Approximate values: calculated results with some random noise added.

We report the approximate hybrid DFT (HSE06) (0/−) acceptor level above the valence band for Zn_Cu in cuprite (Cu2O) as about 2.3 eV.
The approximate hybrid DFT (HSE06) number for the (+/0) donor level above the valence band of a nearest-neighbor Sc_Hf–H_i pair in baddeleyite-type HfO2 is about -0.05 eV.
Note on a nearest-neighbor Ta_Hf–H_i pair in monoclinic HfO2: (−/2−) double acceptor level above the valence band with approximate DFT (r2SCAN) is 5.12 eV.
The approximate PBE0 result for the (+/0) donor level above the valence band of a nearest-neighbor Ag_Zn–Cl_O pair in wurtzite ZnO (P63mc, No. 186) is about 0.74 eV.
For the (−/2−) double acceptor level above the valence band for a nearest-neighbor Al_Si–N_O pair in ZrSiO4 (I41/amd, No. 141), the approximate PBE0 value is about 3.6 eV.
Result for a nearest-neighbor N_O–H_i pair in monoclinic HfO2 (remark: the host may rearrange around N_O–H_i(+6); N_O–H_i(+6) may not be converged; the host may rearrange around N_O–H_i(+5); N_O–H_i(+5) may not be converged), approximate DFT (r2SCAN) level, (6+/5+) transition level above the valence band: about -0.6 eV.
The approximate DFT (r2SCAN) (2+/+) double donor level above the valence band for B on Si's site next to a vacancy of O in HfSiO4 (I41/amd) is about -0.47 eV.
According to approximate hybrid DFT (HSE06), the (6+/4+) transition level above the valence band for S_O in cubic In2O3 (remark: the host may rearrange around S_O(+6); S_O(+6) may not be converged; the host may rearrange around S_O(+4); S_O(+4) may not be converged) equals about 0.88 eV.
The approximate hybrid DFT (HSE06) functional places the (−/2−) double acceptor level above the valence band for a nearest-neighbor C_Si–Cu_i pair in alpha-quartz SiO2 (P3221, No. 154) (remark: the host may rearrange around C_Si–Cu_i(-1); C_Si–Cu_i(-2) can rearrange into a lower defect; the host may rearrange around C_Si–Cu_i(-2); some electrons of C_Si–Cu_i(-2) may be the host's own; C_Si–Cu_i can rearrange into a lower defect) at 7.82 eV.
For the (+/0) donor level above the valence band of a nearest-neighbor C_O–Zr_Si pair in low quartz (SiO2) (remark: the host may rearrange around C_O–Zr_Si(+1)), approximate PBE0 yields about 3.9 eV.
If approximate hybrid DFT (HSE06) is used for a nearest-neighbor N_O–P_Si pair in zircon-type ZrSiO4, the resulting (0/2−) transition level above the valence band is about 5.6 eV.
The approximate hybrid DFT (HSE06) functional places the (3+/0) transition level above the valence band for a nearest-neighbor N_O–Ta_Zr pair in baddeleyite (ZrO2) at 1.72 eV.
The value we adopt for the approximate hybrid DFT (HSE06) (5+/3+) transition level above the valence band of a nearest-neighbor Hf_Y–N_O pair in cubic Y2O3 (Ia-3, No. 206) (remark: Hf_Y–N_O(+5) may not be converged) is about 1.23 eV.
Note on Ca on Zr's site next to a vacancy of O in monoclinic ZrO2 (P21/c): (0/−) acceptor level above the valence band with approximate hybrid DFT (HSE06) is about 3.5 eV.
